MgPd7As2Se2 (space group I4/mmm, No. 139) by ML-DFT-r2SCAN → plasma frequency 4.2 eV